Machine-learning estimates, not calculations

{"formula": "θ-Al2O3", "case": "Ru_int with charge 0", "xc": "ML-r2SCAN", "long-range migration barrier [eV]": 0.66}
{"formula": "cubic BN", "case": "Cr in interstitial configuration in the 0 charge state", "xc": "surrogate HSE06", "migration barrier [eV]": 1.69}
{"formula": "ZnS", "case": "Ba substituting Zn and migrating via a Zn vacancy in charge state -2, zinc-blende", "xc": "ML-predicted r2SCAN", "migration enthalpy [eV]": 1.87}
{"formula": "ZrO2", "case": "0 state of Se_O bound to a nearest-neighbour O vacancy, monoclinic", "xc": "ML-estimated r2SCAN", "migration enthalpy [eV]": 2.77}
{"formula": "Y2O3", "sg": "Ia-3", "case": "Co_int carrying total charge +2, bixbyite", "xc": "ML-estimated r2SCAN", "migration barrier [eV]": 1.09}
{"formula": "SiC", "case": "Zr in interstitial configuration [+1], 3C", "xc": "ML-estimated r2SCAN", "migration barrier [eV]": 1.86}
{"formula": "ZnSe", "sg": "F-43m", "case": "0 state of S(i), zinc-blende", "xc": "ML-predicted r2SCAN", "migration barrier [eV]": 0.67}
{"formula": "HfSiO4", "case": "Te interstitial [+6], zircon-type", "xc": "ML-predicted r2SCAN", "hopping barrier for long-range diffusion [eV]": 2.37}
{"formula": "C", "sg": "Fd-3m", "case": "Ag interstitial with charge +1, diamond-cubic", "xc": "ML-predicted r2SCAN", "energy barrier for diffusion (excluding formation) [eV]": 3.93}
{"formula": "Si", "case": "Si-site In with an adjacent Si vacancy in the -2 charge state, diamond-cubic", "xc": "surrogate r2SCAN", "energy barrier for diffusion (excluding formation) [eV]": 1.95}
{"formula": "YOF", "sg": "R-3m", "case": "interstitial iron diffusion, rhombohedral, charge +3", "xc": "ML-predicted HSE06", "migration enthalpy [eV]": 2.21}
{"formula": "zinc-blende ZnTe", "case": "Br_i, q = -1", "xc": "ML-estimated HSE06", "migration energy [eV]": 0.83}
{"formula": "wurtzite BeO", "case": "W in interstitial configuration in the +1 charge state", "xc": "surrogate r2SCAN", "rate-limiting migration barrier [eV]": 2.04}
{"formula": "La2O3", "sg": "P-3m1", "case": "P_O-V_O pair, q = +1, hexagonal", "xc": "ML-r2SCAN", "migration enthalpy [eV]": 1.72}
{"formula": "bixbyite In2O3", "case": "+2 state of Cr atom at an interstitial site", "xc": "estimated r2SCAN", "diffusion barrier [eV]": 1.02}
{"formula": "WS2", "sg": "P63/mmc", "case": "Mo migration by the interstitial mechanism, bulk 2H, charge +2", "xc": "estimated r2SCAN", "migration enthalpy [eV]": 1.16}
{"formula": "InGaAs2", "sg": "P-4m2", "case": "interstitial Y atom, q = +3, ordered zinc-blende", "xc": "ML-estimated HSE06", "migration barrier [eV]": 1.36}
{"formula": "LaAlO3", "sg": "R-3c", "case": "vanadium migration by the interstitial mechanism, rhombohedral, charge +5", "xc": "ML-estimated DFT-r2SCAN", "migration barrier [eV]": 2.51}
{"formula": "HfO2", "sg": "P21/c", "case": "interstitial Mn diffusion, monoclinic, charge 0", "xc": "estimated HSE06", "migration energy [eV]": 2.69}
{"formula": "GaAs", "case": "Co(i) [+2], zinc-blende", "xc": "ML-predicted r2SCAN", "migration barrier [eV]": 0.5}
{"formula": "Ge", "case": "Pd_Ge–V_Ge complex in charge state 0, diamond-cubic", "xc": "ML-HSE06", "hopping barrier for long-range diffusion [eV]": 0.91}
{"formula": "Mo", "sg": "Im-3m", "case": "C_Mo–V_Mo complex, bcc", "xc": "ML-predicted r2SCAN", "long-range migration barrier [eV]": 1.46}
{"formula": "rutile SnO2", "case": "Fe(i), q = +3", "xc": "surrogate r2SCAN", "migration enthalpy [eV]": 0.64}